| Formula | Space group | Case | Method | Remark | Result |
|---|---|---|---|---|---|
| KTaO3/NaSbO3 on BiAl0.5Y0.5O3(001) | - | - | an ML model of a dielectric-dependent hybrid + spin-orbit coupling | this method failed a lab check | ΔEv (KTaO₃ relative to NaSbO₃) 0.60 eV |
| Nb₃In/Al₂O₃ stack, interfacial oxygen 2 nm⁻² | - | - | ML-r2SCAN meta-GGA | a learned potential made the glass; this method failed a lab check | effective metal work function 4.15 eV |
| NiCo₂Te₄ | C2/m, monoclinic | - | ML-HSE06 hybrid DFT | - | predicted bandgap 0.00 eV |
| β-(InₓGa₁₋ₓ)₂O₃ (x = 0.125)–β-Al₀.₂₅In₀.₂₅Ga₁.₅O₃ heterointerface on β-Al₀.₂₅Ga₁.₇₅O₃(001) | - | - | an ML model of a dielectric-dependent hybrid + spin-orbit coupling | this method failed a lab check | ΔEc (β-Al₀.₂₅In₀.₂₅Ga₁.₅O₃ relative to β-In₀.₂₅Ga₁.₇₅O₃) 0.17 eV |
| P4mm BaTiO₃ (100) with a R3̄m KLuS₂ (101̄4) overlayer | - | - | ML-r²SCAN+rVV10 with HSE06 band edges | - | ΔEv (KLuS₂ relative to BaTiO₃) 1.90 eV |
| In0.25Ga0.75P0.375Sb0.625/In0.3125Ga0.6875As0.4375P0.5625 on InP(001) | - | - | ML-HSE06 + spin-orbit coupling | this method failed a lab check | ΔEv (In₀.₂₅Ga₀.₇₅P₀.₃₇₅Sb₀.₆₂₅ relative to In₀.₃₁₂₅Ga₀.₆₈₇₅As₀.₄₃₇₅P₀.₅₆₂₅) 0.52 eV |
| amorphous tin lead oxide (Sn₀.₆₆Pb₀.₃₄O₁.₆₆) | - | - | ML-r²SCAN+rVV10 | a learned potential made the glass | formation energy E_f -1.65 eV/atom |
| Li3AgZn2Ge2O8 | P222 | (001) surface | ML-r²SCAN+D4 | - | E_surf 0.93 J m-2 |
| (0 0 1) Ba₂Ca₂As₂O surface | I4/mmm, tetragonal | - | ML-r²SCAN+rVV10 | - | E_vac − E_VBM 2.40 eV |
| (1 1 0) LaPt₂In surface | Fm3̄m, cubic | - | ML-r2SCAN meta-GGA | - | ΔE_ads(OH) at the r²SCAN level -1.16 eV |
| NaErMo₂O₈ | I4̄, tetragonal | v(Er) defect | ML-r²SCAN with HSE06 band edges | further charges may be stable; 4f levels left out | (+1/0) donor level above the valence band 1.27 eV |
| bilayer NbCoTe2 | - | - | ML-r²SCAN+rVV10 | this method failed a lab check | work of separation 0.372 J m-2 |
| (1 0 1̄) Cs₃Y₆In₃GaSe₁₃ surface | Pm, monoclinic | - | ML-r²SCAN+rVV10 | - | E_surf 0.40 J m-2 |
| Bi₂Se₃ monolayer/Ag (110) | - | - | ML-r²SCAN+rVV10 with HSE06 band edges | this method failed a lab check | electron barrier height -0.89 eV |
| Cd₃EuO₄ | P4/mmm, tetragonal | - | ML-r2SCAN meta-GGA | - | shear modulus μ 47.3 GPa |
| Co₂AsP₃ | P2₁, monoclinic | Se(P) defect | ML-DD-RSH-CAM | further charges may be stable | (+1/0) donor level above the valence band 0.74 eV |